Surrogate-model predictions

As on the C site next to Ga replacing a Si atom in 4H-SiC was studied in ML-HSE06, where its neutral binding energy equals 3.48 eV.